Values estimated by a neural network for materials that may not exist:

Calculations on the (010) surface plane of vanadium(II) sulfide (space group #63) (from the bulk band edges) with ML-r²SCAN yield an ionization potential (IP) of 5.17 eV.

With ML-HSE06, we obtain for the (111) surface of Al3In3CoBiSe4O24 (space group P2) (from the bulk band edges) an ionization potential (IP) of 8.01 eV.

With ML-r²SCAN, we obtain for the (010) surface of Ba2As6O11 (space group P1) (from the bulk band edges) an ionization potential (IP) of 5.82 eV.

Calculations on the (001) surface plane of LuAlRuO5 (space group #81) (from the bulk band edges) with ML-r²SCAN yield an ionization potential (IP) of 5.24 eV.

With ML-HSE06, we obtain for the (101) surface plane of LiMg2AlTe4 (space group #121) (from the bulk band edges) an ionization potential (IP) of 6.23 eV.

Calculations on the (0001) surface plane of silver bismuth diselenide (space group #164) (from the bulk band edges) with ML-r2SCAN+rVV10 yield an ionization potential (IP) of 4.97 eV.

Calculations on the (100) surface plane of K3GeSbBr14 (space group #2) (from the bulk band edges) with ML-HSE06 yield an ionization potential (IP) of 7.19 eV.

Calculations on the (110) surface plane of Ag2PbI4 (space group #31) (from the bulk band edges) with ML-r2SCAN+rVV10 yield an ionization potential (IP) of 6.17 eV.

Calculations on the (01-12) surface plane of GaAlO3 (space group #155) (from the bulk band edges) with ML-HSE06 yield an ionization potential (IP) of 8.08 eV.

With ML-HSE06, we obtain for the (101) surface plane of CuMg2InS4 (space group #121) (from the bulk band edges) an ionization potential (IP) of 6.17 eV.

With ML-r2SCAN+U, we obtain for the (100) surface of Ba2CrTiO6 (space group I4/mmm) (from the bulk band edges) an ionization potential (IP) of 5.28 eV.

Calculations on the (110) surface plane of Zn24Ga24AsO24N23 (space group #8) (from the bulk band edges) with ML-HSE06 yield an ionization potential (IP) of 5.95 eV.